Ca2Mg4Sc4SnO14 (space group P-1, No. 2) | ML-DFT-r2SCAN | effective mass of electrons 0.76 m₀
Bi3AsTe6 (space group R3m, No. 160) | ML-r²SCAN and r²SCAN+rVV10 | ε_inf 29.4
Sm on a 3C-SiC (110) substrate | ML-DFT-r2SCAN | interfacial energy 1.02 J m-2
Sr-Mg-Pd-Sn compound Sr2MgPd3Sn4 (space group P-4m2, No. 115) | ML-DFT-r2SCAN | estimated bandgap energy 0.00 eV
glassy Si0.13As0.11Sb0.19Te0.47Se0.1 | ML-DFT-HSE06 (remark: a learned potential made the glass) | estimated bandgap energy with band tails omitted 1.58 eV
Mg5TeSe4 (space group I-4), N on Se's site, in the growth that favours it most | ML-r²SCAN with HSE06 band edges (remark: further charges may be stable) | formation energy with the Fermi level at midgap 1.34 eV
Y2O2(CN2) (yttrium dioxymonocyanamide) (space group P-3m1, No. 164) | ML-DFT-r2SCAN | ε(0) 10.6
InAlP2 (indium aluminum phosphide) (space group R3m, No. 160), (11-20) slab, from the bulk band edges | ML-DFT-HSE06 | ionization energy 5.72 eV
crystalline W3Cr gate electrode on a-ZrO2 | ML-DFT-r2SCAN (remark: a learned potential made the glass) | work of adhesion W_ad for rigid separation 3.07 J m-2
AsSe2 (space group C2) | ML-r²SCAN+rVV10 | effective mass of electrons 0.50 m₀
Li-Rh-Bi compound Li2RhBi (space group F-43m, No. 216), (111) slab | ML-DFT-r2SCAN | specific surface energy 0.67 J m-2
Zr7ScNi8CAs7 (space group P-3m1, No. 164) | ML-DFT-PBEsol | rigidity modulus 81 GPa
Be2SnSiP4 (space group I-4, No. 82), Pt-for-Be substitution (Pt_Be) | ML-r²SCAN with HSE06 band edges (remark: further charges may be stable) | (0/+) donor level above the valence band 0.61 eV
Hf2Ta2CN3 (space group R-3m), (10-14) surface | ML-r²SCAN+rVV10 | specific surface energy 2.00 J m-2
YGa6Al (space group P4/mmm) | ML-DFT-r2SCAN | estimated bandgap energy 0.00 eV
Pb (111) on top of CaSnO3 (001) (orthorhombic perovskite type) | ML-r²SCAN+rVV10 (remark: this method failed a lab check) | work of separation W_sep 0.73 J m-2